Surrogate-model predictions

Compound  System  Functional  Association energy (> 0 is attractive) for (Cu_i-Ni_i) (q = +3) formed from Cu_i (q = +1) + Ni_i (q = +2) [eV]
α-Al2O3  Cu_i-Ni_i pair  ML-HSE06  -0.37